According to ML-r²SCAN+rVV10 with HSE06 band edges, a selenium interstitial (Se_i) in Zn3BeSe4 in Pmn21, #31 (remark: further charges may be stable) has a transition level above valence band (+1/0) of 0.42 eV.
At the ML-HSE06 with spin–orbit coupling level, the In0.875Al0.125P0.9375Sb0.0625/In0.375Al0.625As0.375Sb0.625 heterojunction (substrate: In0.25Ga0.75Sb(001)) (remark: this method failed a lab check) shows an electron barrier from the first layer into the second of 0.58 eV.
At the ML-RPBE level, Co5Re3(221) in Cmmm, #65 shows an adsorption energy of H by RPBE of -0.61 eV.
At the ML-r²SCAN with HSE06 band edges level, aluminum-site magnesium (Mg_Al) in AlLi3F6 in Pna21, #33 (at the allowed chemical potentials that minimize its formation energy) (remark: further charges may be stable) shows a formation energy with Fermi level in mid gap of -1.35 eV.